- Cu2RhSr (R3m), (01-15) facet: ML-r2SCAN E_vac − EF 3.31 eV
- amorphous Mg16.1Ga16.1Zn13.8O54: ML-r2SCAN (remark: a learned potential made the glass) zero-frequency dielectric constant 11.1